Estimates, from a fitted model

Columns: ML-estimated Debye temperature Θ_D [K]; ML-estimated atomic volume Ω [Å³]
AsSi2, 400, 20.5
Mn<sub>2.56</sub>Pb<sub>1.44</sub>, 210, 18.97
Yb<sub>3</sub>Ni<sub>2</sub>CdAg<sub>2</sub>, 190, 20.5
PbBr<sub>3</sub>, 110, 32.8
GdSi<sub>2</sub>, 340, 18.61
Pb<sub>3</sub>PdLa, 150, 26.6
LaFePO<sub>0.88</sub>F<sub>0.12</sub>, 360, 16.82
PrB5O8, 610, 10.15
AgInSe<sub>4</sub> (P2/m), 180, 24.6
CdGaAuSe3, 180, 25.3
FeAs4, 430, 17.24
RePrPO, 310, 17.08
Cd<sub>2</sub>FeZr, 260, 18.46
Ca<sub>2</sub>FeHPb<sub>2</sub>O<sub>6</sub>, 270, 14.34
Pd<sub>2</sub>YGe, 230, 17.78
Ru<sub>4</sub>LaCa<sub>3</sub>O<sub>12</sub>, 480, 11.73